Q: What does ML-r²SCAN and r²SCAN+rVV10 give for triclinic SrV2O2F8 (P-1)?
A: The static k value is 7.6.